Predictions of a model fitted to DFT for materials that may not exist (not simulated directly)

[ML-r2SCAN] Ca4HfN4 (#2): high-frequency dielectric constant = 5.4